Predictions of a model fitted to DFT for materials that may not exist.

Calculations on the C₁₄H₁₀CdN₆S₂(1 0 0) surface (space group Pmc2₁, #26) (from the bulk band edges) with ML-HSE yield an ionization energy of 6.25 eV.
Calculations on amorphous Mg66Ga25Y9 oxynitride with 20% N with ML-r²SCAN (remark: a learned potential made the glass) yield a ΔE_f of -2.28 eV/atom.
Calculations on the (1 1 1) facet of magnesium orthostannate (Mg₂SnO₄) (space group Fd3̄m, #227) with ML-r²SCAN yield a r2SCAN E_ad(H₂O) of -1.58 eV.
Calculations on Sr₁₂VCo₆Si₂₂ (space group Amm2, #38) with ML-r²SCAN yield a shear modulus G of 47.1 GPa.
Calculations on a Va_S center in tin disulfide (SnS₂) (space group P2₁/c, #14) (in the growth environment that most promotes this defect) with ML-r2SCAN+rVV10 with HSE06 band edges (remark: further charges may be stable) yield a ΔH_f (E_F = E_VBM + E_g/2) of 0.72 eV.
Calculations on Seᵢ migration in NiCoSe₄ (space group P2/m, #10) (path: the easiest) with ML-r2SCAN+rVV10 on a learned potential's paths yield an E_mig of 0.36 eV.
Calculations on KHg₂InTe₄ (space group P422, #89) with ML-r2SCAN+rVV10 (remark: without LO-TO splitting) yield a top zone-centre optical mode of 190 cm^-1.
Calculations on amorphous Hf58Sc17Si16Al9 oxide with ML-r2SCAN+rVV10 (remark: a learned potential made the glass) yield a density of 7.02 g/cc.
Calculations on K2TlAcO3 (space group C2/m) with ML-r²SCAN yield an enthalpy of formation of -2.02 eV/atom.
With ML-r2SCAN+rVV10, we obtain for a neutral Te vacancy in SeAs3Te6 (space group P1) (Te-rich) a ΔE_f of 0.49 eV.
Calculations on AgTi/amorphous SiO₂ with ML-r²SCAN (remark: a learned potential made the glass) yield an unrelaxed work of adhesion of 0.68 J/m2.
With ML-HSE, we obtain for La on Ba's site in Ba4As6O19 (space group I23) (remark: further charges may be stable) a trap level E_t − E_v (+1/0) of 3.15 eV.
Calculations on Sr₆La₄Ta₃Ru₂Cl₂₀ (space group P1, #1) with ML-HSE yield an estimated band gap of 0.91 eV.
With ML-r2SCAN+rVV10, we obtain for the Zr₅Mn₃O(1 0 0) surface (space group Cmmm, #65) a work function of 3.56 eV.
Calculations on Pm-3m NiAl(110) on I-42m Ag2ZnSnS4(103) with ML-r2SCAN+rVV10 with HSE06 band edges (remark: this method failed a lab check) yield a Schottky barrier to the conduction band of 0.32 eV.
With ML-r2SCAN+rVV10, we obtain for CaZn₄Te₄Se (space group I4̄, #82) (remark: without LO-TO splitting) a top zone-centre optical mode of 227 cm^-1.
Calculations on a-As₀.₁₅Sb₀.₁₄Te₀.₀₆Se₀.₆₅ with ML-r2SCAN+D3 (remark: a learned potential made the glass) yield a ΔE_f of -0.04 eV/atom.
Calculations on the Y₆Fe₉P₃C(1 0 0) surface (space group P4/m, #83) with ML-r²SCAN yield a surface formation energy of 1.59 J/m2.
With ML-r2SCAN+rVV10, we obtain for the rhombohedral RbLuS₂(0001)/rhombohedral Al₂O₃(011̄2) interface (remark: this method failed a lab check) a work of separation (WoS) of 0.17 J/m2.
With ML-PBEsol+U, we obtain for LaIrAsO₆ (space group P312, #149) (remark: without LO-TO splitting) a top zone-centre optical mode of 707 cm^-1.
With ML-r2SCAN+rVV10, we obtain for O₆H₄Cu₂N₄S₂ (space group P2₁/c, #14) a m_h* of 6.0 mₑ.
With ML-r2SCAN with HSE06 band edges, we obtain for Hf on Zr's site in CaZrV2O8 (space group I-4m2) (remark: further charges may be stable) an acceptor ionization energy (0/−1) of 4.01 eV.
Calculations on Y₃Pt₃Bi₄ (space group I4̄3d, #220) with ML-r2SCAN+rVV10 (remark: without LO-TO splitting) yield a top zone-centre optical mode of 155 cm^-1.
Calculations on Ba₃Mo₂N₆ (space group F222, #22) with ML-r²SCAN (remark: without LO-TO splitting) yield a top zone-centre optical mode of 924 cm^-1.